Estimated by a model fitted to DFT

Within ML-r²SCAN+rVV10, Li (110) on a lithium metasilicate-structured Li2SiO3 (100) substrate (remark: this method failed a lab check: a work of adhesion's change between two substrates) is found to have a work of separation of 0.7 J m-2. an orthorhombic NbB (111)/tetragonal Sr4As2O (101) stack was studied in ML-r²SCAN+rVV10 (remark: this method failed a lab check: work of separation), where its work of separation equals 1.6 J m-2. Within ML-r²SCAN+rVV10, a trigonal TiSe2 (0001)/tetragonal Hf3Ge2 (100) stack is found to have a work of separation of 1.8 J m-2. a cubic CoAl (110)/rhombohedral KErTe2 (0001) stack was studied in ML-r²SCAN+rVV10 (remark: this method failed a lab check: work of separation), where its work of separation equals 0.3 J m-2. a cubic CsAu (110)/orthorhombic LaScO3 (001) stack was studied in ML-r²SCAN+rVV10, where its work of separation equals 0.8 J m-2. Pm-3m CoAl(110) on I4/mmm Pt2Si(101) was studied in ML-r²SCAN+rVV10, where its work of separation equals 3.1 J m-2. a hexagonal InGaO3 (10-12)/tetragonal NiF2 (100) stack was studied in ML-r²SCAN+rVV10, where its work of separation equals 0.8 J m-2. Within ML-r²SCAN+rVV10, a cubic Sr3SnO (110)/cubic InAs (110) stack (remark: this method failed a lab check: work of separation) is found to have a work of separation of 0.9 J m-2. P63/mmc AgCoO2(10-10) on I-4 ZnGa2Te4(100) was studied in ML-r²SCAN+rVV10, where its work of separation equals 0.9 J m-2. Within ML-r²SCAN+rVV10, a rhombohedral RbIO3 (11-20)/rhombohedral KErTe2 (10-14) stack is found to have a work of separation of 0.6 J m-2. Within ML-r²SCAN+rVV10, P63mc CdS(0001)A on P4/mmm K2PdCl4(100) is found to have a work of separation of 0.2 J m-2. Within ML-r²SCAN+rVV10, Pm-3m Ti3AlC(100) on Fd-3m ZnAl2O4(100) (remark: this method failed a lab check: work of separation) is found to have a work of separation of 3.4 J m-2.